Estimates from a network trained on simulations for materials that may not exist (not calculations):

## Ag2HgSeBr2 (Cmc21)
ML-HSE results
predicted minimum direct band gap with spin-orbit coupling: 2.31 eV

## indium molybdenum sulfide In3Mo2S7 (P-6)
ML-r²SCAN results
me* (∥ ab): 1.21 m₀

## dysprosium rhodium germanide DyRh2Ge2 (I4/mmm)
ML-r²SCAN results
resistivity scaling figure of merit ρλ for the best axis: 10.7 ×10⁻¹⁶ Ω m²

## intermetallic Ga4CoPd7Au5 (I4/mmm)
ML-r²SCAN results
speed of sound (transverse waves): 1.72 km s⁻¹

## anti-cotunnite Mg2Sn
ML-r²SCAN results
elastic tensor component C33: 77 GPa

## C10S2Cl6 (Pc)
ML-r²SCAN shifted to the HSE06 gap with spin–orbit coupling results
refractive index n (λ → ∞): 2.09

## Bi5O6(BO3) (R-3)
ML-r²SCAN results
lattice vibrational free energy at 600 K: -96 meV per atom

## intermetallic Ta2Ti3Pd (R-3m)
ML-r²SCAN results
elastic tensor component C11: 254 GPa

## FeSb3(AsO4)4 (Pm)
ML-r²SCAN+U results
valence band DOS mass: 2.67 m₀

## BaGeIr2Si6 (P4mm)
ML-r²SCAN results
cohesive energy (E_coh): 5.25 eV atom⁻¹

## In(101) in contact with Al-terminated aluminium diboride-type AlB2(0001)
ML-r²SCAN+rVV10 results
remark: this method failed a lab check
interfacial work of adhesion (bounded above by 2γ of the metal): 1.02 J m-2

## YSc3Mn5Ga7Fe3 (C2/m)
ML-r²SCAN results
largest principal plasma frequency: 2.25 eV

## SeYIn (P4/nmm)
ML-r²SCAN results
imaginary part of the interband dielectric function at 1 eV: 14.3

## lutetium manganese cobalt silicide LuMnCoSi2 (P4/nmm)
ML-r²SCAN results
highest magnetic moment on any atom: 2.92 μ_B

## lanthanum magnesium telluride La4MgTe (P4/mmm)
ML-r²SCAN results
imaginary part of the interband dielectric function at 3 eV: 7.49

## Ge4O7 (P1)
ML-r²SCAN+U results
cV(298 K): 0.500 J/g·K

## Fe2Co4ZnAl (P4/mmm)
ML-r²SCAN results
visible transmittance T_vis at a film thickness of 10 nm: 14.4 %

## nickel zirconium oxide Ni2ZrO7 (Pmm2)
ML-r²SCAN+rVV10 results
magnetic energy difference ΔE = E_other − EFM (lowest-energy other order): -9 meV per magnetic atom

## IrN2Cl4 (P-1)
ML-r²SCAN+rVV10 results
hydrostatic bulk modulus: 10 GPa

## NaSr6O6F (P1)
ML-r²SCAN results
longitudinal sound velocity: 5.57 km s⁻¹

## niobium nitride Nb3N (Cmcm)
ML-r²SCAN results
minimum unscreened ħω_p over polarizations: 3.45 eV

## Cs2BaTi2O6 (I4/mmm)
ML-r²SCAN results
density ρ: 5.27 g/cm^3

## Na4BeIn6PdO10 (I4_1/a)
ML-r²SCAN results
predicted minimum vertical gap between the valence and conduction bands: 1.16 eV

## intermetallic La3Pd3Al (C2/m)
ML-r²SCAN results
lowest plasma frequency ωp: 2.03 eV

## Ba5Te3O14 (P-1)
ML-HSE results
predicted minimum direct band gap with spin-orbit coupling: 4.38 eV

## intermetallic Ba2Pd4InAl3 (P-4m2)
ML-r²SCAN results
R(650 nm): 70.7 %

## Ag(111) on PbWO4(001) (scheelite structure)
ML-r²SCAN+rVV10 results
interfacial distance: 2.41 Å

## Gd3MgAlS7 (P63)
ML-r²SCAN and HSE06 results
birefringence magnitude: 0.017

## CaGaSbO (P6_3mc)
ML-r²SCAN results
valence band DOS mass: 0.96 m₀

## Y3O2(SeO3)2F (Pnma)
ML-HSE results
predicted minimum vertical gap between the valence and conduction bands: 5.81 eV

## strontium copper aluminum selenide SrCu2AlSe4 (I-42m)
ML-r²SCAN results
minimum unscreened ħω_p over polarizations: 1.48 eV

## non-crystalline AlSiBaOxNy (Al:Si:Ba = 61:31:8, O:N = 50:50)
ML-r²SCAN+rVV10 results
remark: a learned potential made the glass
average bond length: 1.964 Å